# Estimates from a network trained on simulations (not first-principles results)

Formula & Symmetry & Method & Volume-normalized absorption cross section of a small nanosphere in water (400–700 nm) [μm²/μm³] \\
\hline
YZn4 & I4/m & ML-r2SCAN meta-GGA & 19.1 \\
Sm$_3$Se$_2$Te$_2$ & C2/m & ML-r2SCAN+rVV10 & 4.64 \\
Zn$_{12}$Ni$_{17}$ & I-43m & ML-r2SCAN meta-GGA & 21.9 \\
Ca2LaPd2Mg2Ge4 & Immm & ML-r2SCAN meta-GGA & 16.2 \\
Sr14Sc21ZnGa & R-3m & ML-r2SCAN meta-GGA & 30.5 \\
BaIrIn$_5$ & P4/mmm & ML-r2SCAN meta-GGA & 17.9 \\
Dy2Ni2Sc & Immm & ML-r2SCAN meta-GGA & 16.3 \\
CoAu$_8$Sb$_3$ & R3m & ML-r2SCAN meta-GGA & 12.8 \\